Machine-learning estimates, not calculations

monoclinic HfO2, nearest-neighbor pair of substitutional N on the O sublattice and a N_O substitution by ML-estimated HSE06 (remark: shallow levels aren't counted) → +6/+4 level relative to the VBM 0.49 eV